Estimates, from a fitted model

# ML-estimated bulk modulus [GPa]; ML-estimated elastic modulus [GPa]; ML-estimated formation enthalpy [eV atom⁻¹]
Mn<sub>3</sub>(PbSe)<sub>2</sub> = 42.2, 49, -0.41
Pb<sub>0.8</sub>Sn<sub>0.2</sub>F<sub>4</sub> = 29.0, 47, -1.97
As<sub>7</sub>P<sub>4</sub>H<sub>4</sub>IO<sub>18</sub> = 22.7, 35, -1.51
Te<sub>0.9</sub>Se<sub>0.1</sub> = 20.3, 41, -0.03
Mg<sub>0.86</sub>Mn<sub>0.14</sub>Cr<sub>2</sub>O<sub>4</sub> = 195, 190, -2.61
Li<sub>2</sub>Mg(CO<sub>3</sub>)<sub>2</sub> = 70, 110, -2.18
Eu2W5O18 = 94, 120, -2.54
Ta<sub>0.2</sub>W<sub>0.8</sub>B = 345, 539, -0.48
Ba0.92Ni4Sb9.92Sn2.08 = 77, 110, -0.31
Ca<sub>0.9</sub>Se<sub>0.1</sub> = 20.0, 24, -0.46
In50N2 = 39.4, 26, -0.01
Zr2Cl = 76, 100, -1.12
CsYbO2 = 78, 100, -2.93
CeNiIn<sub>5</sub> = 74, 100, -0.40
LiCd<sub>2</sub>Br<sub>4</sub> = 22.9, 25, -1.22
Zn<sub>1.63</sub>Cu<sub>0.37</sub> = 88, 120, -0.08